All values below are estimates from a machine-learned model of what the named method would give, not calculations or measurements. Some random noise has been added.

Within ML-estimated HSE06, the neutral-pair binding energy for the 1NN complex of interstitial W with one Fe atom in place of a host Ge atom in Ge (Fd-3m) comes to 2.4 eV.
For a system consisting of a complex of In at a site normally held by Ge and substitutional Sr at nearest-neighbour separation in Ge, the ML-estimated HSE06 neutral-pair binding energy is 0.3 eV.
The short answer is that the ML-estimated HSE06 incremental binding energy (separate cluster and interstitial minus the combined complex, all neutral) for the C_i defect bound to a complex of one vacancy and one As on adjoining lattice sites in germanium is about 4.0 eV.
The ML-estimated HSE06 interstitial detachment energy (cost of moving the added interstitial far from the cluster, all species neutral) for the Bi2V complex in Si (Fd-3m) with Sc at an interstitial site attached is 2.6 eV.
If you need the overall binding energy for the vacancy-centred AlSb3V cluster in germanium (remark: all defects neutral), ML-estimated HSE06 gives 4.8 eV.
The value we adopt for the ML-estimated HSE06 neutral-pair binding energy of SiGe, ordered as zinc blende (the real alloy is random) with Cr occupying one Si site sitting right next to an extra Ni atom between lattice sites is 1.92 eV.
In this work, the interstitial-to-cluster binding energy for an extra Cu atom between lattice sites trapped by a vacancy decorated with four N on adjacent substitutional sites in Si (remark: all defects neutral) at the ML-estimated HSE06 level is 0.8 eV.
If ML-estimated HSE06 is used for substitutional Ca with a substitutional F atom as its nearest neighbour in germanium, the resulting pair binding energy (energy of the isolated neutral defects minus that of the neutral pair) is 3.65 eV.
Estimated pair stabilization energy (energy saved by combining two neutral defects into a neutral complex) for a single Si vacancy as a nearest neighbour of Sn on the Ge sublattice in SiGe, ordered as zinc blende (the real alloy is random) (ML-estimated HSE06): about 1.31 eV.
With the ML-estimated HSE06 functional, the pair binding energy (energy of the isolated neutral defects minus that of the neutral pair) for Cu substituting for Si as a nearest neighbour of one Sn atom in place of a host Si atom in SiGe works out to 0.3 eV.
ML-estimated HSE06 predicts the pair binding strength (energy by which the neutral pair lies below its separate neutral constituents) for an interstitial Mn atom in the first coordination shell of an extra Ta atom between lattice sites in SiGe to be 1.4 eV.
ML-estimated HSE06 neutral complex binding energy for the nearest-neighbour configuration of Cd occupying one Ge site and Co on a host lattice site in Ge: 0.40 eV.
ML-estimated HSE06 puts the defect binding energy (pair and separate parts all uncharged, positive means bound) for an extra Al atom between lattice sites adjacent to the S-on-Ge substitution in SiGe, ordered as zinc blende (the real alloy is random) at 2.4 eV.
At the ML-estimated HSE06 level, the defect-defect binding energy for the nearest-neighbour configuration of the Pd interstitial and interstitial F in SiGe, ordered as zinc blende (the real alloy is random) (remark: all defects neutral) is 1.2 eV.
Note on one S atom in place of a host Si atom and a vacant Ge site on neighbouring sites in SiGe, ordered as zinc blende (the real alloy is random): pairing energy (isolated neutral defects minus neutral pair, positive if bound) with ML-estimated HSE06 is about 2.70 eV.
